These calculated values have been blurred a little, so none is exact

Task: estimate the approximate hybrid DFT (HSE06) result for Br migration by the interstitial mechanism in GeO2 [P42/mnm] (rutile, charge +1).
Answer: migration energy barrier along the [0 0 1] direction 1.14 eV